Machine-learning estimates, not calculations

At the surrogate HSE06 level, interstitial gold diffusion in zinc-blende ZnTe (space group F-43m) (-1 charge state) shows a migration barrier of 0.73 eV.
According to ML-estimated r2SCAN, C migration by the interstitial mechanism in InP (space group F-43m) (zinc-blende, charge -2) has a migration barrier of 1.23 eV.
According to ML-estimated HSE06, interstitial indium diffusion in diamond-cubic silicon (space group Fd-3m) (+3 charge state) has a migration barrier of 1.34 eV.
According to ML-predicted HSE06, Sb migration by the interstitial mechanism in CaF2 (space group Fm-3m) (fluorite-type, charge +5) has a migration barrier of 2.92 eV.
According to surrogate r2SCAN, interstitial tantalum diffusion in hexagonal lanthanum oxide (space group P-3m1) (+3 charge state) has a migration barrier of 1.92 eV.
According to ML-predicted r2SCAN, oxygen-vacancy-assisted migration of oxygen-site nitrogen in polar orthorhombic hafnium oxide (space group Pca21) (neutral) has a migration barrier of 2 eV.
At the ML-predicted r2SCAN level, aluminum-vacancy-assisted migration of aluminum-site zirconium in zinc-blende aluminum arsenide (space group F-43m) (-2 charge state) shows a migration barrier of 1.98 eV.
At the ML-r2SCAN level, interstitial phosphorus diffusion in zinc-blende gallium arsenide (space group F-43m) (+3 charge state) shows a migration barrier of 1.21 eV.
According to surrogate r2SCAN, interstitial titanium diffusion in orthorhombic disilicon dinitride oxide (space group Cmc21) (+1 charge state) has a migration barrier of 0.81 eV.
At the ML-estimated r2SCAN level, interstitial boron diffusion in rutile germanium dioxide (space group P42/mnm) (+3 charge state) shows a migration barrier of 0.97 eV.
According to estimated HSE06, C migration by the vacancy mechanism in SnO (space group P4/nmm) (tetragonal, on O's site, paired with a vacancy of O, charge -2) has a migration barrier of 2.56 eV.
At the ML-estimated r2SCAN level, Mg migration by the vacancy mechanism in TaN (space group P-6m2) (WC-type, on N's site, paired with a vacancy of N) shows a migration barrier of 4.69 eV.
According to surrogate r2SCAN, interstitial cadmium diffusion in β-silicon nitride (space group P63/m) (neutral) has a migration barrier of 0.07 eV.
According to surrogate r2SCAN, Ti migration by the vacancy mechanism in NiSi2 (space group Fm-3m) (fluorite-type, on Si's site, paired with a vacancy of Si) has a migration barrier of 1.87 eV.
At the ML-estimated r2SCAN level, interstitial niobium diffusion in wurtzite zinc oxide (space group P63mc) (+5 charge state) shows a migration barrier of 1.57 eV.
According to surrogate r2SCAN, interstitial gold diffusion in bulk 2H-tungsten diselenide (space group P63/mmc) (-1 charge state) has a migration barrier of 1.27 eV.